These calculated values have been blurred a little, so none is exact.

Approximate HSE06 predicts the binding energy (positive if they attract) (Fermi level at the conduction band's bottom) for a B–P defect pair (B_C–P_Si) in 3C-silicon carbide to be about 1.17 eV.
Turning to a C–vacancy defect pair (C_O–Va_O) in ferroelectric orthorhombic hafnia (remark: the host may rearrange around C_O–v_O(+8); C_O–v_O(+8) may not be converged; the host may rearrange around C_O(+6); C_O(+6) may not be converged), the approximate HSE06 binding energy (positive if they attract) (C_O(+6) + v_O(+2) → C_O–v_O(+8)) amounts to -2.51 eV.
Approximate PBE0 predicts the binding energy (positive if they attract) (N_O(+2) + H_i(+1) → N_O–H_i(+3)) for N on O's site next to interstitial H in cubic Sc2O3 (Ia-3) to be about -0.32 eV.
Method: approximate HSE06; property: binding energy (positive if they attract) (Fermi level at mid-gap); structure: an Y–Li defect pair (Y_Hf–Li_i) in monoclinic hafnia; value: 0.3 eV.
System: S on O's site next to interstitial O in beta-Ga2O3 (C2/m); functional: approximate PBE0; binding energy (positive if they attract) (S_O(0) + O_i(-2) → S_O–O_i(-2)): about -0.24 eV.
The entry for an Al–Bi defect pair (Al_Ge–Bi_Ge) in Ge (germanium) records the approximate r2SCAN binding energy (positive if they attract) (Al_Ge(-1) + Bi_Ge(+1) → Al_Ge–Bi_Ge(0)) as -0.09 eV.
Based on approximate HSE06, the binding energy (positive if they attract) (Cl_O(+1) + F_O(+1) → Cl_O–F_O(+2)) for a Cl–F defect pair (Cl_O–F_O) in monoclinic zirconium dioxide is estimated at 0.11 eV.
Applied to a Na–vacancy defect pair (Na_Zn–Va_Zn) in ZnO (zinc oxide) (remark: the host may rearrange around Na_Zn–v_Zn(0); a level of Na_Zn may be missing), approximate HSE06 gives the binding energy (positive if they attract) (Fermi level at the valence band's top) as 1.44 eV.
This section concerns Sn on Si's site next to Sn on Si's site in α-quartz SiO2 (P3221), whose binding energy (positive if they attract) (Sn_Si(0) + Sn_Si(0) → Sn_Si–Sn_Si(0)) in approximate HSE06 is -0.2 eV.
The binding energy (positive if they attract) (Fermi level at mid-gap) for a Ge–vacancy defect pair (Ge_Ga–Va_Ga) in GaN (gallium nitride), according to approximate HSE06, is 0.96 eV.
System: O on N's site next to S on N's site in wurtzite GaN (P63mc); functional: approximate HSE06; binding energy (positive if they attract) (Fermi level at mid-gap): -0.45 eV.
Note on a F–H defect pair (F_i–H_i) in alpha-quartz silica (P3_221) (remark: F_i can rearrange into a lower defect): binding energy (positive if they attract) (F_i(-1) + H_i(-1) → F_i–H_i(-2)) with approximate HSE06 is -0.82 eV.
